Machine-learning estimates, not calculations

According to estimated r2SCAN+rVV10, Fm-3m ZrN(100) on I4/mmm WSi2(110) has a separation work of 2.51 J m-2. According to estimated r2SCAN+rVV10, rhombohedral alumina(01-12) covered by Ta2GaC(0001) (remark: this method failed a lab check: work of separation) has a separation work of 2.3 J m-2. At the estimated r2SCAN+rVV10 level, P-62m Pd2Si(11-21) on P6/mmm LaZn5(0001) shows a separation work of 2.77 J m-2. According to estimated r2SCAN+rVV10, chrome carbide (001) covered by NdPt2(100) has a separation work of 3.93 J m-2. According to estimated r2SCAN+rVV10, the disilicon dinitride oxide (110)–lead(001) interface (remark: this method failed its lab check) has an ideal work of separation (W_sep) of 0.82 J m-2. According to estimated r2SCAN+rVV10, barium aluminate (0001) covered by tantalum disulfide (0001) (remark: this method failed a lab check: work of separation) has a separation work of 0.51 J m-2. According to estimated r2SCAN+rVV10, hafnium silicate (110) covered by CuAu(101) (remark: this method failed a lab check: work of separation) has a separation work of 0.91 J m-2. According to estimated r2SCAN+rVV10, Cr(110) on B-ended MgB2(0001) (aluminium diboride structure) (remark: this method has passed no lab check, and failed one on pairs that react) has an ideal work of separation (W_sep) of 5.99 J m-2.